To the reader: each result here is what a machine-learned model estimates the named functional would give, not a calculation or measurement. Some random noise has been added.

We consider the zirconium interstitial at the buried interface of Zr2Si-covered SiGe(100) (remark: an idealized interface), for which the surrogate r2SCAN interfacial segregation energy (energy at the preferred interface site, taking the semiconductor interior as zero) is -2.7 eV.
The bulk-to-interface transfer energy (dopant energy at the best interface site minus that in the semiconductor) that surrogate r2SCAN assigns to one arsenic atom in place of a host Si atom at the buried interface of Pd3Pb-covered SiGe(100) (remark: an idealized interface) is -0.87 eV.
Q: What is the surrogate r2SCAN dopant segregation energy (positive if the dopant prefers the semiconductor interior to every interface site) for a single beryllium atom replacing Si at the interface of CoSi2 on Si(110) (remark: an idealized interface)? A: -1.5 eV.
Our surrogate r2SCAN estimate of the dopant segregation energy (best interface site relative to the semiconductor interior, negative if the interface is preferred) for beryllium substituting for Ge sitting between the Pb film and the Ge(100) surface (remark: an idealized interface) is about -0.2 eV.
Property: segregation energy (negative when the best interface site is more stable than a site inside the semiconductor); system: an interface between Fe3Si and Si(111) containing selenium on a host lattice site (remark: an idealized interface); surrogate r2SCAN value: about -1.9 eV.
What does surrogate r2SCAN give for the segregation energy (best interface site versus semiconductor bulk, negative values favour pile-up) of magnesium substituting for Ge at the buried interface of MoAl5 (relaxed from COD 1522874)-covered Ge(111) (remark: an idealized interface)? -2.0 eV.
The surrogate r2SCAN data give the dopant segregation energy (positive if the dopant prefers the semiconductor interior to every interface site) for bismuth at a site normally held by Si placed at the Pd3P-on-SiGe(100) interface (remark: an idealized interface) as -1.0 eV.
For the dopant segregation energy for one sodium atom in an interstitial position at the ZrNi2Ga/Ge(110) interface (remark: an idealized interface), the surrogate r2SCAN value is -1.3 eV.
Density functional theory with surrogate r2SCAN puts the best-site segregation energy (interface minus semiconductor interior) for platinum at an interstitial site at the interface of Mo3Ge (A15) on Si(100) (remark: an idealized interface) at -3.3 eV.
The table lists the surrogate r2SCAN segregation energy (final minus initial energy as the dopant leaves the semiconductor interior for the best interface site) for an interface between Li (bcc) and Si(111) containing an interstitial tungsten atom (remark: an idealized interface) as about -0.55 eV.
In surrogate r2SCAN, the best-site segregation energy (interface minus semiconductor interior) associated with substitutional selenium placed at the Nb3In (relaxed from COD 1538629)-on-Si(111) interface (remark: an idealized interface) is -2.2 eV.
Surrogate r2SCAN predicts the dopant segregation energy (best interface site relative to the semiconductor interior, negative if the interface is preferred) for hafnium at an interstitial site in the interfacial region of Ta2Si (CuAl2 type)/Si(100) (remark: an idealized interface) to be -2.3 eV.
When the iron interstitial at the interface between RuO2 and SiGe(110) (remark: an idealized interface) is treated with surrogate r2SCAN, the best-site segregation energy (interface minus semiconductor interior) is -2.51 eV.
Note on Y5Ge3 on Si(111) with zinc on a host lattice site at the interface (remark: an idealized interface): dopant segregation energy (best interface site relative to the semiconductor interior, negative if the interface is preferred) with surrogate r2SCAN is -1.8 eV.
